These calculated values have been blurred a little, so none is exact.

Here the migration barrier for 3D diffusion for diffusion of interstitial Br in ZnTe (F4̄3m, #216, zinc-blende, 1- charge state) is given by approximate HSE06 as about 0.87 eV.
In this work, the migration energy barrier along the [0 0 1] direction for V_Ge-mediated Sn_Ge diffusion in GeO₂ (P4₂/mnm, #136, rutile, 4- charge state) at the approximate HSE06 level is 2.9 eV.
Our approximate HSE06 estimate of the migration energy barrier along the [0 0 1] direction for Sn migration by the interstitial mechanism in HfSiO4 (I41/amd, zircon-type, charge 0) (remark: The lowest form's or the saddle's largest moves, in the smaller cell and then in HSE06, add up to over 0.8 Å, so HSE06's value is less sure) is 0.3 eV.
With approximate HSE06, the migration energy barrier along the [0 0 1] direction for diffusion of interstitial Ag in Si₃N₄ (P6₃/m, #176, β-phase, neutral charge state, unpaired electrons: 1) is 0.2 eV.
Estimated migration energy in the (0 0 1) plane for diffusion of interstitial Pd in BN (P6₃/mmc, #194, hexagonal, neutral charge state) (approximate HSE06): 0.35 eV.
The migration barrier for 3D diffusion for diffusion of interstitial Ca in SiC (F4̄3m, #216, 3C, 2+ charge state), according to approximate r²SCAN, is about 1.7 eV.
For diffusion of interstitial P in CdTe (F4̄3m, #216, zinc-blende, 1- charge state) (remark: In r2SCAN, at the highest saddle, a mostly filled level lies 0.28 eV above the host's conduction edge, so with that method's gap the defect may not hold this charge there), approximate HSE06 gives the migration barrier for 3D diffusion as 0.6 eV.
The migration barrier for 3D diffusion for N migration by the interstitial mechanism in Mo (Im-3m, bcc), according to approximate r²SCAN, is 0.6 eV.
Going by approximate r²SCAN, the migration energy barrier along the [0 0 1] direction for Zn migration by the interstitial mechanism in Si2N2O (Cmc21, orthorhombic, charge 0) should be about 0.7 eV.
